Estimates, from a fitted model

For each compound: ML-estimated room-temperature resistivity [μΩ cm]; ML-estimated Debye temperature Θ_D [K]; ML-estimated bulk modulus [GPa]
C₄MnNi₂: 188, 492, 165
hexagonal NiO₆Ta₃ (P6₃22, no. 182): 204, 396, 216
EuRuY4Ge2: 217, 246, 66
GeTi: 98, 473, 135
Pd₁.₁Au₂.₉: 3.87, 194, 175
HfAuSi (Pnma): 97, 307, 161
CaSb₂Ti₂: 109, 264, 64
FeIn₅Pr: 32.1, 232, 71
cubic CuIn₂S₄ (Fd3̄m, no. 227): 203, 258, 75
Bi₃Nd: 50, 137, 53
OPt₂Zr₄: 385, 204, 181
NiRhMnGe: 53, 293, 165
Ta2Te9: 96, 160, 40.9
YbPt5: 28.7, 258, 197
Ce₆Mg₇Si₄: 163, 278, 54
Y₀.₉₇Bi₀.₀₃S: 35.6, 308, 94